Estimated by a model fitted to DFT

With estimated r2SCAN+rVV10, we obtain for Pnma ZrPtGe(100) on Im-3m W(110) an ideal work of separation of 3.93 J/m2. With estimated r2SCAN+rVV10, we obtain for TiSb2(112) [I4/mcm] on top of TlCl(110) [Pm-3m] (remark: this method failed a lab check: work of separation) an ideal work of separation of 0.83 J/m2. Calculations on TiN(100) [Fm-3m] on top of ScAlN2(110) [Pmc21] [wurtzite (10-10)] with estimated r2SCAN+rVV10 (remark: this method failed a lab check: work of separation) yield an ideal work of separation of 1.51 J/m2. With estimated r2SCAN+rVV10, we obtain for IrGe(001) [Pnma] on top of AlGa3N4(010) [Cm] [wurtzite (11-20)] (remark: this method failed a lab check: work of separation) an ideal work of separation of 2.23 J/m2. With estimated r2SCAN+rVV10, we obtain for Fm-3m Pt(111) on I-42d ZnCN2(110) (remark: this method failed a lab check: work of separation) an ideal work of separation of 0.98 J/m2. Calculations on Fe(110) [Im-3m] on top of TaNi2(110) [I4/mmm] with estimated r2SCAN+rVV10 yield an ideal work of separation of 4.76 J/m2. With estimated r2SCAN+rVV10, we obtain for Ag(100) [Fm-3m] on top of VP(10-10) [P63/mmc] an ideal work of separation of 1.82 J/m2. Calculations on Rh(110) [Fm-3m] on top of CuInSe2(110) [I-42d] with estimated r2SCAN+rVV10 (remark: this method failed a lab check: work of separation) yield an ideal work of separation of 2.46 J/m2. With estimated r2SCAN+rVV10, we obtain for Ca3PN(100) [Pm-3m] on top of SrSi6N8(100) [Imm2] an ideal work of separation of 2.79 J/m2. With estimated r2SCAN+rVV10, we obtain for I41md NbP(101) on Pm-3m LaPd3(100) an ideal work of separation of 3.41 J/m2. Calculations on Nb3Se4(11-20) [P63/m] on top of Co2AlSi2(0001) [P-3m1] with estimated r2SCAN+rVV10 yield an ideal work of separation of 0.79 J/m2. With estimated r2SCAN+rVV10, we obtain for MoS2(0001) [R3m] on top of PbTi3O7(001) [P21/m] an ideal work of separation of 0.33 J/m2. With estimated r2SCAN+rVV10, we obtain for TiNb3O6(10-11) [R-3] on top of Gd3NbO7(100) [Cmcm] an ideal work of separation of 2.41 J/m2. Calculations on TiSi2(111) [Fddd] on top of Pt(111) [Fm-3m] with estimated r2SCAN+rVV10 yield an ideal work of separation of 4.37 J/m2. Calculations on MgH2(110) [P42/mnm] on top of ZrSiO4(100) [I41/amd] with estimated r2SCAN+rVV10 yield an ideal work of separation of 1.3 J/m2. With estimated r2SCAN+rVV10, we obtain for R-3m BaSiF6(10-10) on Fm-3m Tl2PtCl6(100) an ideal work of separation of 0.41 J/m2.